MoS<sub>2</sub> monolayer with a Zr<sub>x</sub>Ge<sub>1−x</sub>O<sub>2</sub> (x = 0.6) overlayer; ML-r2SCAN with hybrid band edges (remark: a learned potential made the glass; this method failed a lab check); conduction band discontinuity ΔE<sub>c</sub> (positive if higher in Zr<sub>0.6</sub>Ge<sub>0.4</sub>O<sub>2</sub>) 1.63 eV
GaN with a Hf<sub>0.9</sub>La<sub>0.1</sub>O<sub>1.67</sub>N<sub>0.19</sub> overlayer; ML-r2SCAN with hybrid band edges (remark: a learned potential made the glass; this method failed a lab check); conduction band discontinuity ΔE<sub>c</sub> (positive if higher in Hf<sub>0.9</sub>La<sub>0.1</sub>O<sub>1.67</sub>N<sub>0.19</sub>) 1.63 eV